Estimates for ideal, clean interfaces

surrogate r²SCAN+rVV10 gives Ni3B(011) on a Mo2GaC(0001) substrate a W_sep of 5.1 J m⁻².
surrogate r²SCAN+rVV10 gives P6/mmm CoSn(10-10) on P63/mmc Tc(10-10) a W_sep of 4.26 J m⁻².
surrogate r²SCAN+rVV10 predicts that V3B2(100) on a K2SO4(001) substrate (remark: this method failed a lab check: work of separation) has a W_sep of 0.94 J m⁻².
surrogate r²SCAN+rVV10 predicts that Nb2C(201) on a RbSmO2(0001) substrate (remark: this method failed a lab check: work of separation) has a W_sep of 0.49 J m⁻².
surrogate r²SCAN+rVV10 predicts that the Sr(111)–V-terminated SrVO3(001) interface (remark: this method has passed no lab check, and failed one on pairs that react) has a W_sep of 2.26 J m⁻².
surrogate r²SCAN+rVV10 gives Cr(110) on MoN(10−11) (δ-MoN structure) (remark: this method has passed no lab check, and failed one on pairs that react) a W_sep of 4.02 J m⁻².
surrogate r²SCAN+rVV10 predicts that RuAl2(111) on a ZnV2O6(001) substrate has a W_sep of 1.97 J m⁻².
surrogate r²SCAN+rVV10 gives Pm-3m NiAl(110) on Pmn21 Cu2MgSiS4(010) (remark: this method failed a lab check: work of separation) a W_sep of 0.94 J m⁻².